Estimates, from a fitted model

Table. ML-estimated a lattice parameter [Å].
Fm-3m AgAs0.52Sb0.48S2 | 6.98
Ba4Se3S (No. 129) | 6.223
intermetallic NaZnAu3 (No. 205) | 8.81
zinc iron germanide ZnFe6Ge6 (No. 191) | 5.037
rhenium germanide ReGe2 (No. 180) | 4.913
lanthanum terbium antimonide LaTbSb (No. 129) | 4.532
intermetallic MnAlPt2 (No. 225) | 6.039
calcium scandium oxide Ca3ScO (No. 221) | 4.995